According to ML-r2SCAN, the Pd3Cr–a-ZrO2 interface (remark: a learned potential made the glass) has an unrelaxed interfacial separation energy per unit area of 1.65 J/m2.
At the ML-r2SCAN level, the Zr3Bi–a-SiO2 interface (remark: a learned potential made the glass) shows an unrelaxed interfacial separation energy per unit area of 0.86 J/m2.
According to ML-r2SCAN, the NiPb–a-Al2O3 interface (remark: a learned potential made the glass) has an unrelaxed interfacial separation energy per unit area of 0.19 J/m2.
According to ML-r2SCAN, largely disordered AlHf on amorphous HfO2 with 7 O/nm² between them (remark: a learned potential made the glass) has an unrelaxed interfacial separation energy per unit area of 3.11 J/m2.